Cd2AuAlS4 in I-42m, (102) surface; ML-r2SCAN+rVV10; ionization energy: 5.88 eV
tetragonal Ca(BF$_{4}$)$_{2}$ in #126, F vacancy defect; ML-r2SCAN with HSE06 band edges (remark: further charges may be stable); transition level above valence band (+1/0): 7.08 eV
orthorhombic Sr$_{3}$SiAs$_{4}$ in #62; ML-r2SCAN+rVV10; electron effective mass: 0.85 electron masses
CuZn (110) contact to MoSe$_{2}$ monolayer; ML-r2SCAN+rVV10 with HSE06 band edges (remark: this method failed a lab check); electron barrier: 0.58 eV